Estimated by a model fitted to DFT

wurtzite AlN, Br at a site normally held by N paired with a single Zr atom replacing Al at nearest-neighbour distance
functional: surrogate HSE06
defect-pair binding energy for Br_N(+1) + Zr_Al(+1) → Br_N–Zr_Al(+2): 0.28 eV

hafnon, HfSiO4, vacant Hf site beside a Se_O substitution
functional: ML-predicted HSE06
energy released by the reaction Se_O(+2) + v_Hf(+1) → Se_O–v_Hf(+3): 6.25 eV